Please note that all values here are machine-learned estimates of the indicated method's results, not actual calculations or measurements. Some random noise has been added.

The estimated r2SCAN+rVV10 value of the film-substrate work of separation (including relaxation, with the impurity remaining on the surface where it is more stable) for an interface holding 1.1e15 H atoms per square centimetre between Rh(111) and rutile-type TiO2(101) (remark: this method failed a lab check: a work of adhesion's change between two substrates) is about 0.48 J/m².
In the case of the Ir(001)/Fe2P-type Pd2Si(0001) stack with P impurities at 5.5e14 cm⁻² between the layers (remark: not checked against measurements), the relaxed separation energy per unit area from estimated r2SCAN is 1.7 J/m2.
Note that the estimated HSE06 pair binding energy for the 1NN complex of interstitial W with a single W atom replacing Si in ZrSiO4 (remark: all defects neutral) is 3.84 eV.
Here the bulk-to-interface segregation energy for an extra W atom between lattice sites at the interface that Si(001) forms with Sr (remark: an idealized interface) is given by estimated r2SCAN as -1.4 eV.
Q: What is the estimated r2SCAN energy of segregation (dopant at the optimal interface site minus dopant in the semiconductor) for an extra O atom between lattice sites located at the Ge(001)/NiSi (MnP type) boundary (remark: an idealized interface)? A: about -0.3 eV.
Our estimated r2SCAN estimate of the bulk-to-interface transfer energy (dopant energy at the best interface site minus that in the semiconductor) for the amorphous SnO2/Si(001) interface with an extra Sc atom between lattice sites (remark: an idealized interface; a learned potential made the glass) is -4.6 eV.
Result for the interface between In(101) and Ta-ended ε-Fe2N-type Ta2N(0001) containing 7.5 Mn atoms per square nanometre (remark: not checked against measurements), estimated r2SCAN level, relaxed film-substrate work of separation: about 3.06 J/m2.
Question: For the Mo(110)-on-ZrO2(210) (polar orthorhombic hafnia structure) interface carrying 7.8e14 Cl atoms per square centimetre (remark: not checked against measurements), what is the work of separation (relaxed, with the impurity staying on whichever surface gives the lower energy) in estimated r2SCAN? Answer: 0.1 J/m².
For reference, the estimated HSE06 binding energy for Hf on the Zn sublattice with a vacant Zn site as its nearest neighbour in ZnO (P63mc) (remark: all defects neutral) is 3.6 eV.
